Estimates, from a fitted model

ML-estimated formation enthalpy [eV/atom]
AsNO, -0.47
Mn0.65Al0.87Ga0.2Bi1.99Te5 (No. 164), -0.36
CoRh4, 0.02
MoRu8, -0.04
Ce2(MoO4)3, -2.6
La2S3MoO12, -2.3
BiSBr0.09Cl0.91, -0.69
TeZn2, -0.32
TlAg9S5, -0.14
La3NdMn2O4, -2.5
Sn3S2, -0.42
Na3H2, -0.20
SrTa5N9, -1.2
Si4NiRu3, -0.56
SbSCl, -0.62
Ca4SeN2, -1.3